| Compound | Method | Remark | Conduction-band offset ΔE_c (insulator relative to the semiconductor) [eV] |
|---|---|---|---|
| amorphous Ge0.6Mg0.4O1.6/Ge7Sn | ML-r2SCAN with hybrid band edges | a learned potential made the glass; this method failed a lab check | 2.0 |
| amorphous Ga0.8Y0.2O1.5 on 4H-SiC | ML-r2SCAN with hybrid band edges | a learned potential made the glass; this method failed a lab check | -0.7 |